Estimated by a model fitted to DFT

formula	theory	remark	work of separation [J/m²]
cubic ScPt3(110)/1:2 ordered perovskite Ba3MgNb2O9(11-20) interface	estimated r2SCAN+rVV10	this method failed a lab check: work of separation	1.67
rhombohedral SmSI(0001)/orthorhombic MoO3(100) interface	estimated r2SCAN+rVV10	-	0.11
α-Ga(001)/β-Mo2N(100) interface	estimated r2SCAN+rVV10	-	2.53
Pnma YCuS2(001) on R-3m Sr2NI(0001)	estimated r2SCAN+rVV10	-	0.85
cubic YH2(111)/6H SiC(0001)A interface	estimated r2SCAN+rVV10	this method failed a lab check: work of separation	2.71
cubic PbTiO3(110)/trigonal SnS2(0001) interface	estimated r2SCAN+rVV10	-	0.33
cubic ScAs(100)/trigonal Pr2O2S(01-11) interface	estimated r2SCAN+rVV10	this method failed a lab check: work of separation	1.08
bcc Li(100)/cubic Na2S(110) interface	estimated r2SCAN+rVV10	this method failed a lab check: work of separation	0.59